Machine-learning estimates, not calculations

* Pt2B(0001) [P63/mmc]/BiVO4(001) [Pbcn] interface: ML-r2SCAN+rVV10 (remark: this method failed a lab check: work of separation) ideal work of separation 1.26 J m-2
* Fm-3m CoSi2(110) on Pm-3m RuAl(110): ML-r2SCAN+rVV10 ideal work of separation 4.46 J m-2
* TiSi-terminated Ti5Si3(10−11)–Al(001) interface: ML-r2SCAN+rVV10 (remark: this method has passed no lab check, and failed one on pairs that react) ideal work of separation 2.77 J m-2
* Y2BiO2(001) [I4/mmm]/Bi2GeO5(110) [Cmc21] interface: ML-r2SCAN+rVV10 (remark: this method failed a lab check: work of separation) ideal work of separation 2.53 J m-2